According to ML-DFT (r2SCAN), Sr₂SeIrGe₂ (P-4m2) (remark: probably metallic, and in good metals electrons carry most of the heat) has a theoretical minimum κ_L of 0.549 W/mK.

At the ML-r²SCAN+rVV10 level, BaHfInCl₄ (P-6) shows a theoretical minimum κ_L of 0.359 W/mK.

At the ML-DFT (r2SCAN) level, CoCuSn₂B₆ (Cmcm) (remark: probably metallic, and in good metals electrons carry most of the heat) shows a theoretical minimum κ_L of 1.44 W/mK.

At the ML-r²SCAN+rVV10 level, Y₇HgI₁₂ (R-3) (remark: probably metallic, and in good metals electrons carry most of the heat) shows a theoretical minimum κ_L of 0.299 W/mK.

At the ML-r²SCAN+rVV10 level, Zn₃IrTe₂ (I4/mmm) (remark: probably metallic, and in good metals electrons carry most of the heat) shows a theoretical minimum κ_L of 0.472 W/mK.

According to ML-r²SCAN+rVV10, C₁₈H₁₆CoN₆O₂P₂ (P-1) has a theoretical minimum κ_L of 0.91 W/mK.

According to ML-DFT (r2SCAN), Ca₂ScGa₇ (P4mm) (remark: probably metallic, and in good metals electrons carry most of the heat) has a theoretical minimum κ_L of 0.721 W/mK.

According to ML-DFT (r2SCAN), Mg3Ag4In2Ga2 (P-3m1) (remark: probably metallic, and in good metals electrons carry most of the heat) has a theoretical minimum κ_L of 0.512 W/mK.

At the ML-r²SCAN+rVV10 level, Sr₂Ca₂ZrMnGe₂S₁₀ (Cm) shows a theoretical minimum κ_L of 0.703 W/mK.

At the ML-DFT (r2SCAN) level, CaLaMnGe₂ (C2/m) (remark: probably metallic, and in good metals electrons carry most of the heat) shows a theoretical minimum κ_L of 0.695 W/mK.

According to ML-DFT (r2SCAN), Ba₂CaAg₂ (P4/mbm) (remark: probably metallic, and in good metals electrons carry most of the heat) has a theoretical minimum κ_L of 0.287 W/mK.

According to ML-DFT (r2SCAN), Sr2CaZnGa (Pm-3m) (remark: probably metallic, and in good metals electrons carry most of the heat) has a theoretical minimum κ_L of 0.451 W/mK.

At the ML-DFT (r2SCAN) level, CaBa₂Pd₂ (P4/mbm) (remark: probably metallic, and in good metals electrons carry most of the heat) shows a theoretical minimum κ_L of 0.353 W/mK.

At the ML-DFT (r2SCAN) level, Mg₅Ta (Amm2) (remark: probably metallic, and in good metals electrons carry most of the heat) shows a theoretical minimum κ_L of 0.762 W/mK.

According to ML-r²SCAN+rVV10, La₃AlVS₇ (Cmce) has a theoretical minimum κ_L of 0.721 W/mK.

At the ML-DFT (r2SCAN) level, Zr₂Co₃Rh₃ (Pmmm) (remark: probably metallic, and in good metals electrons carry most of the heat) shows a theoretical minimum κ_L of 1.07 W/mK.

At the ML-DFT (r2SCAN) level, Sr₂ThZn₄Ge₅Au (P-4m2) (remark: probably metallic, and in good metals electrons carry most of the heat) shows a theoretical minimum κ_L of 0.597 W/mK.

According to ML-DFT (r2SCAN), Ho₅Se₇ (Cm) (remark: probably metallic, and in good metals electrons carry most of the heat) has a theoretical minimum κ_L of 0.533 W/mK.

At the ML-DFT (r2SCAN) level, La3YZr4O14 (R-3m) shows a theoretical minimum κ_L of 1.43 W/mK.

At the ML-DFT (r2SCAN) level, La₈In₄Ge₂BRu₃ (Pmm2) (remark: probably metallic, and in good metals electrons carry most of the heat) shows a theoretical minimum κ_L of 0.477 W/mK.

According to ML-r²SCAN+rVV10, Ba₆Sb₂PN (P2₁/c) has a theoretical minimum κ_L of 0.327 W/mK.

At the ML-r²SCAN+U level, SrCr₃(BO₃)₄ (R32) (remark: probably metallic, and in good metals electrons carry most of the heat) shows a theoretical minimum κ_L of 2.04 W/mK.

According to ML-DFT (r2SCAN), Li₃MnFe₂B₆Ir₃ (P4/mmm) (remark: probably metallic, and in good metals electrons carry most of the heat) has a theoretical minimum κ_L of 1.40 W/mK.

At the ML-DFT (r2SCAN) level, Ba₂CuCd₂Rh₃ (P6₃/mmc) (remark: probably metallic, and in good metals electrons carry most of the heat) shows a theoretical minimum κ_L of 0.478 W/mK.

At the ML-DFT (r2SCAN) level, Pt₂SnGa (I4/mmm) (remark: probably metallic, and in good metals electrons carry most of the heat) shows a theoretical minimum κ_L of 0.599 W/mK.

At the ML-r²SCAN+rVV10 level, ordered Y₂Te₁.₅Se₁.₅ (Cm) shows a theoretical minimum κ_L of 0.449 W/mK.

According to ML-r²SCAN+rVV10, C₆H₁₅BrN₃LiO₃ (P31c) has a theoretical minimum κ_L of 1.19 W/mK.

According to ML-DFT (r2SCAN), Co3Ir (I4/mmm) (remark: probably metallic, and in good metals electrons carry most of the heat) has a theoretical minimum κ_L of 1.14 W/mK.

At the ML-DFT (r2SCAN) level, Ir4Sn3Pd (Pm) (remark: probably metallic, and in good metals electrons carry most of the heat) shows a theoretical minimum κ_L of 0.681 W/mK.

According to ML-DFT (r2SCAN), ordered Mg₀.₇₅Hg₀.₂₅S (Pmn2₁) has a theoretical minimum κ_L of 0.647 W/mK.

According to ML-DFT (r2SCAN), LaScO₃ (Imma) has a theoretical minimum κ_L of 1.42 W/mK.

According to ML-DFT (r2SCAN), Zr₆GaN (R-3) (remark: probably metallic, and in good metals electrons carry most of the heat) has a theoretical minimum κ_L of 0.785 W/mK.